Formula, Functional, Remark, Estimated gap with tail states [eV]
amorphous Ge0.75Mg0.19Ta0.06O1.84, ML-DFT-r2SCAN, a learned potential made the glass, 3.52